Machine-learning estimates, not calculations

Calculations on a nearest-neighbor pair of interstitial carbon and a niobium atom occupying a hafnium site in monoclinic HfO2 with ML-predicted HSE06 (remark: shallow levels aren't counted) yield a charge transition level (-2/-3) below the conduction band minimum of 0.65 eV.